Formula; Space group; Theory; Result
ordered ZrGe0.25Si0.75; #11; ML-r2SCAN; average linear thermal expansion coefficient at room temperature 8 ppm/°C
CaCu2Sb2; #129; ML-r2SCAN; average linear thermal expansion coefficient at room temperature 19 ppm/°C
Lu2MgSe4; #227; ML-r2SCAN+rVV10, quasi-harmonic to first order; direction-averaged linear expansion coefficient αL(300 K) computed with the r2SCAN functional 7 ppm/°C
KAgTlFeF6; F-43m; ML-r2SCAN, quasi-harmonic to first order; direction-averaged linear expansion coefficient αL(300 K) computed with the r2SCAN functional 30 ppm/°C
ZnGa4Sb4Te; R3m; ML-r2SCAN+rVV10; average linear thermal expansion coefficient at room temperature 7 ppm/°C
CoC; #63; ML-r2SCAN; average linear thermal expansion coefficient at room temperature 7 ppm/°C
Mg3NiO4; #31; ML-r2SCAN; average linear thermal expansion coefficient at room temperature 6 ppm/°C
AgZnF5; #15; ML-r2SCAN; average linear thermal expansion coefficient at room temperature 17 ppm/°C